Surrogate-model predictions

Crystal, Symmetry, Case, Method, Remark, Result
quartz (SiO2), P3221, first-neighbour pair formed by substitutional Na on the Si site and a single Zr atom replacing Si, ML-estimated HSE06, shallow levels aren't counted, +1/0 level relative to the VBM 1.58 eV
monoclinic ZrO2, P21/c, "nearest-neighbor pair of an extra, interstitial Cr atom and a N atom occupying an O site", ML-estimated HSE06, shallow levels aren't counted, +8/+7 charge-state transition energy above the VBM 0.44 eV
Si, -, complex of interstitial oxygen and interstitial vanadium, ML-predicted HSE06 hybrid DFT, shallow levels aren't counted, ε(+1/0) − E_v 1.1 eV
HfSiO4, I41/amd, arsenic in place of one oxygen atom paired with strontium in place of one hafnium atom, ML-estimated HSE06, shallow levels aren't counted, -1/-2 ionization level above the VBM 3.52 eV
α-Al2O3, -, Se_O-V_O pair, ML-HSE06, shallow levels aren't counted, ε(-1/-2) − E_V 7.68 eV
monoclinic HfO2, -, Na on the Hf sublattice and Li at a site normally held by Hf on neighbouring sites, ML-HSE06, shallow levels aren't counted, position of the -1/-2 level above the VBM 1.26 eV
zinc-blende GaAs, F-43m, Si substituting for As in the first coordination shell of Li at a site normally held by Ga, estimated HSE06, shallow levels aren't counted, transition level above valence band (-1/-2) 0.73 eV
wurtzite GaN, -, Cu_Ga-F_i complex, ML-estimated HSE06, shallow levels aren't counted, ε(+1/0) − E_V 0.17 eV
4H-SiC, -, single Be interstitial adjacent to Cl occupying one C site, ML-predicted HSE06, shallow levels aren't counted, ε(+1/0) − E_V 2.43 eV
zinc-blende SiGe, F-43m, "N occupying one Ge site with an extra H atom between lattice sites as its nearest neighbour, an ordered alloy", ML-HSE06, shallow levels aren't counted, "0/-1 level, VBM-referenced 1.04 eV"
bixbyite Sc2O3, -, interstitial F next to interstitial Li, estimated HSE06, shallow levels aren't counted, "+1/0 level, VBM-referenced 0.99 eV"
zinc-blende AlAs, F-43m, complex of a single Mn interstitial and Ga occupying one Al site at nearest-neighbour separation, estimated HSE06, shallow levels aren't counted, +1/0 thermodynamic level (from VBM) 1.49 eV
C, Fd-3m, complex of Si in place of one C atom and interstitial Mn, ML-predicted HSE06, shallow levels aren't counted, transition level above valence band (+2/+1) 1.77 eV
"zircon, ZrSiO4", -, substitutional B on the Zr site in the first coordination shell of a single Al atom replacing Si, ML-estimated HSE06, shallow levels aren't counted, energy of the +1/0 transition above the valence band top 0.47 eV
bixbyite In2O3, -, Si on O's site next to Te on O's site, surrogate HSE06, shallow levels aren't counted, transition level above valence band (+4/+2) 1.69 eV
Cu2O, Pn-3m, "Mg on Cu's site next to interstitial vanadium (V, which isn't a vacancy)", estimated HSE, shallow levels aren't counted, double donor level (+/2+) above Ev 0.48 eV
β-Si3N4, P63/m, P on the Si sublattice adjacent to a single Be atom replacing Si, ML-HSE06, shallow levels aren't counted, transition level above valence band (+1/0) 0.06 eV
zinc-blende InP, F-43m, 1NN complex of As substituting for In with a single Na atom replacing In, surrogate HSE06, shallow levels aren't counted, ε(0/-1) referenced to the valence band edge 1.15 eV
h-BN, P63/mmc, Ga_B-O_i pair, ML-HSE06, shallow levels aren't counted, transition level above valence band (+1/0) 0.52 eV
alpha-quartz GeO2, P3121, complex of an Al_Ge substitution and C substituting for Ge, ML-HSE06, shallow levels aren't counted, 0/-1 charge-state transition energy above the VBM 2 eV
HfZrO4, Pc, "first-neighbour pair formed by a single B atom replacing Hf and the Lu-on-Hf substitution, an ordered alloy", ML-estimated HSE06, shallow levels aren't counted, E(+1/0) − E_VBM 0.72 eV
zinc-blende GaP, F-43m, complex of Be at a Ga site and Na substituting for Ga, ML-predicted HSE06, shallow levels aren't counted, ε(-1/-2) above the valence band maximum 0.61 eV
rhombohedral LaAlO3, R-3c, As-on-La substitution adjacent to Li on the Al sublattice, ML-predicted HSE06, shallow levels aren't counted, +3/+2 thermodynamic level (from VBM) 0.3 eV
α-Ge, -, 1NN complex of Si substituting for Ge with one La atom in place of a host Ge atom, estimated HSE06, shallow levels aren't counted, position of the 0/-1 level above the VBM 0.24 eV
zinc-blende CdTe, -, Sr on Cd's site next to interstitial Ni, ML-predicted HSE06, shallow levels aren't counted, +1/0 ionization level above the VBM 0.54 eV
Si2N2O, Cmc21, complex of fluorine at an oxygen site and substitutional tellurium on the oxygen sublattice, ML-predicted HSE06, shallow levels aren't counted, transition level for +1/-1 relative to the VBM 3.73 eV
hexagonal La2O3, -, nearest-neighbour configuration of B at a site normally held by La and substitutional C on the La site, ML-HSE06, shallow levels aren't counted, energy of the -5/-7 transition above the valence band top 5.1 eV
rutile SnO2, P42/mnm, Mg at a Sn site beside Mg replacing a Sn atom, ML-predicted HSE06, shallow levels aren't counted, transition level above valence band (+1/0) 0.09 eV
wurtzite ZnO, -, complex of a P_O substitution and a V_Zn vacancy, estimated HSE06, shallow levels aren't counted, ε(+5/+3) above the valence band maximum 0.49 eV
wurtzite AlN, P63mc, Se_N-Zn_Al pair, ML-predicted HSE06, shallow levels aren't counted, ε(+4/+2) − E_V 0.11 eV
bulk 2H-WS2, -, complex of Hf on the W site and Si in place of one W atom, ML-HSE06, shallow levels aren't counted, (0/-1) level measured from the valence band maximum 0.08 eV